Surrogate-model predictions

## TiSi(210)–RuAl(110) interface
ML-estimated r2SCAN+rVV10 results
remark: this method has passed no lab check, and failed one on pairs that react
interface separation energy: 4.04 J m⁻²

## Cmcm TaB(111) deposited on P6$_{3}$/mmc Ti$_{3}$Al(20$\bar{2}$1)
ML-estimated r2SCAN+rVV10 results
work of separation per unit area: 4.6 J m⁻²

## Pm$\bar{3}$m PrCd(110) deposited on P3$_{2}$21 SiO$_{2}$(01$\bar{1}$1)
ML-estimated r2SCAN+rVV10 results
remark: this method failed a lab check: work of separation
work of separation per unit area: 1.82 J m⁻²

## Fm$\bar{3}$m PbTe(100) deposited on P$\bar{1}$ HfZrO$_{4}$(001) [baddeleyite (001)]
ML-estimated r2SCAN+rVV10 results
work of separation per unit area: 0.56 J m⁻²